Surrogate-model predictions

We ran ML-predicted r2SCAN+rVV10 on V(111)/CaMg2As2(0001) (remark: this method failed a lab check: work of separation) and found that its ideal work of separation (W_sep) is 2.5 J/m^2.

We ran ML-predicted r2SCAN+rVV10 on cubic TaN(100)/cubic GaN(110) (remark: this method failed a lab check: work of separation) and found that its ideal work of separation (W_sep) is 2.5 J/m^2.